A machine-learned model estimated all of the following values to approximate the stated functional; they are not calculations or measurements. Some random noise has been added.

Note on a layer of NiAl(110) on a substrate of MnP-type NiSi(111) with C at an areal density of 6.2 nm^-2 sandwiched between them (remark: not checked against measurements): relaxed work of adhesion with estimated r2SCAN is about 2.29 J/m2.
At the estimated r2SCAN level, the bulk-to-interface transfer energy (dopant energy at the best interface site minus that in the semiconductor) for the Pt2Si (ThH2 type)/Si(110) interface with a single Co interstitial (remark: an idealized interface) is about -1.6 eV.
The entry for one N atom in an interstitial position attached to a vacancy with three P on neighbouring lattice sites in germanium (remark: all defects neutral) records the estimated HSE06 stepwise interstitial binding energy as 2.28 eV.
If you need the interstitial binding energy (relative to the existing neutral cluster and a distant neutral interstitial, positive if bound) for a single F interstitial added to a vacancy decorated with four N on adjacent substitutional sites in Ge, estimated HSE06 gives 1.26 eV.
As for a layer of Nb(110) on a substrate of Ta-ended CuAl2-type Ta2B(001) with B impurities at 9.0e14 cm⁻² sandwiched between them (remark: not checked against measurements), the relaxed adhesion energy (work per area to split the interface, minimized over which surface keeps the impurity) with estimated r2SCAN comes out at 5.09 J/m2.
When W occupying one Ge site paired with a single Nb interstitial at nearest-neighbour distance in GeO2 (P3121) (remark: all defects neutral) is treated with estimated HSE06, the pairwise binding energy is 3.07 eV.
The estimated HSE06 functional places the pair binding energy for vanadium occupying one Si site and Br at a site normally held by O on neighbouring sites in SiO2 (P3221) (remark: all defects neutral) at about 1.58 eV.
Q: What is the estimated r2SCAN impurity-modified work of separation for the Pb(001)/LiNbO3(11-20) (lithium niobate structure) junction incorporating 7.3e14 atoms/cm² of O (remark: not checked against measurements)? A: about 0.5 J/m2.
